Surrogate-model predictions

1. diamond cubic Si, nearest-neighbour configuration of the S-on-Si substitution and interstitial Cr: ML-predicted HSE06 binding energy (positive if they attract) (S_Si(+1) + Cr_i(+1) → S_Si–Cr_i(+2)) 0.43 eV